Formula & Symmetry & System & Functional & Surface energy σ [J/m2] \\
\hline
cubic Y$_2$Ge$_2$O$_7$ & Fd-3m, No. 227 & (110) facet & ML-r²SCAN & 1.70 \\